These notes report only estimates from a machine-learned model of what the named methods would give, not calculations or measurements. Some random noise has been added.

Estimated HSE06 predicts the binding energy (cost of moving the two defects far apart, all species neutral) for a pair of adjacent defects in cuprite Cu2O comprising As at a site normally held by Cu and the Sn-on-Cu substitution to be 1.5 eV.
Estimated HSE06 association energy (energy released on pairing, with all species neutral) for interstitial Pt adjacent to a substitutional B atom in C: 6.1 eV.
The defect-defect binding energy for P on the N sublattice as a nearest neighbour of Si occupying one N site in bulk hexagonal BN (remark: all defects neutral), according to estimated HSE06, is 0.7 eV.
The value we adopt for the estimated HSE06 pair binding strength (energy by which the neutral pair lies below its separate neutral constituents) of an extra Mn atom on the monolayer adjacent to the Mn adatom in monolayer WS2 is 3.2 eV.
Modelling a single C interstitial in the first coordination shell of the Mo_i defect in BeO (P63mc) with estimated HSE06, one finds that the neutral-pair binding energy (positive when the pair is more stable than its separate neutral parts) is 5.3 eV.
